Compound; Space group; Theory; Unscreened plasma frequency [eV]
MgPd3; Pm-3m; ML-r²SCAN; 5.94
AgMnP2Se6; C2; ML-r2SCAN+rVV10; 1.25
SrNb2Rh3; P4/mmm; ML-r²SCAN; 3.65
LaZnGeSi2; I4mm; ML-r²SCAN; 5.75
PuBi; Fm-3m; ML-r2SCAN+rVV10; 1.35
HfIr6Si4; P-6m2; ML-r²SCAN; 2.74
Ca2AgAl7; P-4m2; ML-r²SCAN; 4.13
CaTi4S6; Cmcm; ML-r²SCAN; 1.79
SrV3Zn7Ni5Sn3; P3m1; ML-r²SCAN; 2.02
Fe4Pd4Mn; I4/mmm; ML-r²SCAN; 5.52
Y7Zr4AgS9; P4mm; ML-r²SCAN; 3.19
Pa2FeB10; R-3m; ML-r²SCAN; 2.42
Fe2Au5As3; Cccm; ML-r2SCAN+rVV10; 2.61
LiMo4O8; Cm; ML-r²SCAN; 0.86
Mn2Zn5; C2/c; ML-r²SCAN; 3.18
Cu6InSn; P-6m2; ML-r²SCAN; 7.48
Mn3Pd12Al; P4/mmm; ML-r²SCAN; 4.45
Hf2V3Rh; R-3m; ML-r²SCAN; 3.21
La3Pd2; R-3; ML-r²SCAN; 1.99
Dy8Ni2B14Ru21Pt3; P6/mmm; ML-r²SCAN; 2.77
ErS3Al9; R32; ML-r²SCAN; 3.89
Nb2Hf3Si4; P21/c; ML-r²SCAN; 3.05
Al3Ni6In; P21/m; ML-r²SCAN; 4.10
BaLa2Si2S2; R-3m; ML-r²SCAN; 2.76
La4AsTe3; R-3m; ML-r2SCAN+rVV10; 3.64
ScPd11Al; C2/m; ML-r²SCAN; 3.67
GdNi2Al3; P6/mmm; ML-r²SCAN; 4.25
Sr2Ni3AgBi4; P-4m2; ML-r²SCAN; 3.69
LaTa2Mn9; R-3m; ML-r²SCAN; 1.34
Fe2RuPd9; P4/mmm; ML-r²SCAN; 4.27
Y3Zn2Si15Ag20; R3; ML-r²SCAN; 2.85
K4Pt2Au3; C2/m; ML-r²SCAN; 2.67